InBN2 in Pmc21, orthorhombic, at 300 K | ML-r²SCAN | percent of lattice heat conduction due to interband phonon tunneling 0.0
Rb2O2 (rubidium peroxide) in Immm, orthorhombic, at 300 K | ML-r²SCAN+rVV10 | percent of lattice heat conduction due to interband phonon tunneling 7.0
InGaO3 in P42/n, at 300 K | ML-r²SCAN | percent of lattice heat conduction due to interband phonon tunneling 3.6
perovskite LaZrO2N, at 300 K | ML-r²SCAN | percent of lattice heat conduction due to interband phonon tunneling 16.7
MgTeO4 in C2/c, monoclinic, at 300 K | ML-r²SCAN+rVV10 | percent of lattice heat conduction due to interband phonon tunneling 2.7
Sr2YPaO6 in P21/c, monoclinic, at 300 K | ML-r²SCAN | percent of lattice heat conduction due to interband phonon tunneling 13.9
Tl4SiSe4 in C2/c, monoclinic, at 300 K | ML-r²SCAN+rVV10 | percent of lattice heat conduction due to interband phonon tunneling 37.8
SrLaAgTe2Se in Cmcm, orthorhombic, at 300 K | ML-r²SCAN+rVV10 | percent of lattice heat conduction due to interband phonon tunneling 9.3
Sr3Ca6Ta6Ti2O28 in P42/mnm, tetragonal, at 300 K | ML-r²SCAN | percent of lattice heat conduction due to interband phonon tunneling 36.0
SrZnCoF6 in P-31c, trigonal, at 300 K | ML-r²SCAN+U | percent of lattice heat conduction due to interband phonon tunneling 14.4
CuTi11O24 in Immm, orthorhombic, at 300 K | ML-r²SCAN+U | percent of lattice heat conduction due to interband phonon tunneling 28.3
In3PS3 in Cm, monoclinic, at 300 K | ML-r²SCAN+rVV10 | percent of lattice heat conduction due to interband phonon tunneling 2.8
PtP2 (platinum diphosphide) in Pnnm, orthorhombic, at 300 K | ML-r²SCAN | percent of lattice heat conduction due to interband phonon tunneling 0.0
CaZr2O5 in C2/c, at 300 K | ML-r²SCAN | percent of lattice heat conduction due to interband phonon tunneling 22.6
Mg3MnS4 in Cmmm, orthorhombic, at 300 K | ML-r²SCAN+rVV10 | percent of lattice heat conduction due to interband phonon tunneling 5.4
CdMnPdCl4 in I4/mcm, at 300 K | ML-r²SCAN+U | percent of lattice heat conduction due to interband phonon tunneling 14.4
Ba6Ca4SiO12 in Cmmm, orthorhombic, at 300 K | ML-r²SCAN | percent of lattice heat conduction due to interband phonon tunneling 25.7
BSe (boron monoselenide) in R-3m, rhombohedral, at 300 K | ML-r²SCAN+rVV10 | percent of lattice heat conduction due to interband phonon tunneling 0.0
Ca3CdO4 in P-31c, trigonal, at 300 K | ML-r²SCAN | percent of lattice heat conduction due to interband phonon tunneling 5.1
Ga2AlYS6 in P-31m, trigonal, at 300 K | ML-r²SCAN | percent of lattice heat conduction due to interband phonon tunneling 3.7
Ho2SnS5 in Pbam, orthorhombic, at 300 K | ML-r²SCAN | percent of lattice heat conduction due to interband phonon tunneling 5.7
Li3Co2SiO7 in Fddd, orthorhombic, at 300 K | ML-r²SCAN+U | percent of lattice heat conduction due to interband phonon tunneling 8.6
C11H16O5 in P-1, at 300 K | ML-r²SCAN | percent of lattice heat conduction due to interband phonon tunneling 25.3
MoPO4 in P21/m, monoclinic, at 300 K | ML-r²SCAN | percent of lattice heat conduction due to interband phonon tunneling 1.4
BaTlO2 in C2/m, monoclinic, at 300 K | ML-r²SCAN | percent of lattice heat conduction due to interband phonon tunneling 12.0
Ir3Si2O(PO4)6 in P-31c, trigonal, at 300 K | ML-r²SCAN | percent of lattice heat conduction due to interband phonon tunneling 18.3
Th3P3IF2 in P3m1, trigonal, at 300 K | ML-r²SCAN | percent of lattice heat conduction due to interband phonon tunneling 1.7
LiCuF4 in P21/c, monoclinic, at 300 K | ML-r²SCAN | percent of lattice heat conduction due to interband phonon tunneling 17.5
ordered In0.5Sc0.5N in I-42d, tetragonal, at 300 K | ML-r²SCAN | percent of lattice heat conduction due to interband phonon tunneling 0.2
ordered Mg0.25Cd0.75Se in Amm2, orthorhombic, at 300 K | ML-r²SCAN+rVV10 | percent of lattice heat conduction due to interband phonon tunneling 2.3
LaZrO2Sb in Pnma, orthorhombic, at 300 K | ML-r²SCAN | percent of lattice heat conduction due to interband phonon tunneling 4.2
YAl5O8 in F-43m, cubic, at 300 K | ML-r²SCAN+U | percent of lattice heat conduction due to interband phonon tunneling 10.7